Within ML-r²SCAN, BiLuO3 (space group Pnma) (remark: without LO-TO splitting) is found to have a highest zone-center phonon of 588 cm-1. Within ML-r2SCAN+rVV10, RuAl (110)/CuAlO2 (01−12) (remark: this method failed a lab check) is found to have a work of separation of 1.56 J/m². Sr2ScAg3Sb4 (space group P-4m2) was studied in ML-r2SCAN+rVV10, where its plasma frequency equals 4.11 eV. Within ML-r2SCAN+rVV10, a Bi2Te2Se (0001)/Li3P (0001) junction (remark: this method failed a lab check) is found to have a work of separation of 0.42 J/m².